# Neural-network predictions for known or invented materials (not first-principles results)

- amorphous Si$_{0.54}$B$_{0.18}$Na$_{0.18}$Al$_{0.1}$O$_{1.59}$: ML-r²SCAN+rVV10 (remark: a learned potential made the glass) mean coordination of the cations 4.1
- amorphous Mo82La18 oxide: ML-r²SCAN+rVV10 (remark: a learned potential made the glass) mean coordination of the cations 5.5
- amorphous Hf$_{0.73}$Al$_{0.21}$Ti$_{0.06}$O$_{1.895}$: ML-r²SCAN+rVV10 (remark: a learned potential made the glass) mean coordination of the cations 6.0
- amorphous barium aluminum oxide (Al/(Ba+Al) = 0.29): ML-r²SCAN+rVV10 (remark: a learned potential made the glass) mean coordination of the cations 5.6
- amorphous Y57Si29Cu14 oxide: ML-r²SCAN+rVV10 (remark: a learned potential made the glass) mean coordination of the cations 5.6
- amorphous Si86Ca14 oxynitride with 56% N: ML-r²SCAN+rVV10 (remark: a learned potential made the glass) mean coordination of the cations 4.3
- amorphous Si$_{0.68}$Al$_{0.2}$Ca$_{0.12}$O$_{1.78}$: ML-r²SCAN+rVV10 (remark: a learned potential made the glass) mean coordination of the cations 4.3
- amorphous B$_{0.41}$Si$_{0.29}$Ti$_{0.2}$Ga$_{0.1}$O$_{1.745}$: ML-r²SCAN+rVV10 (remark: a learned potential made the glass) mean coordination of the cations 3.8